Estimates, from a fitted model

compound | ML-estimated formation enthalpy [eV/atom]
F6H2Si: -2.65
Sr2GdCl7: -2.75
Gd2Sr4Sn2Cu2O13: -2.66
ScC: -0.71
KInCl4: -1.67
TiSO: -2.31
Li2CsSmCl6: -2.42
La2Mg7: -0.14
Ti6P5: -1.26
K2SeO2: -1.53
Dy2H2La3O11Rh3: -2.62
SrCo2: 0.11
RbTeF3: -2.24
Na2O17Ta4Te2: -2.38
CaTm6Te2O15: -3.19
Mo0.7Zn2.3: -0.08
EuMn5: -0.08
Ti4Si: -0.43
CsTcGe2Te4Se2: -0.44
RuAs4: -0.31
AlHTeO4: -1.95
V2PbO7: -1.89
monoclinic K4Si5O12 (space group C2/c, monoclinic): -2.92
Ta6ZnAg2O17: -2.67
NaScSiW2O10: -2.73
K2C6I4: -0.07
Bi2MnCaO6: -1.88
Na9SrLiN4: -0.18
RhAl2: -0.82
cubic FSi (space group P213, cubic): -1.78
InSi2: 0.09
PF3 (space group Ama2): -2.42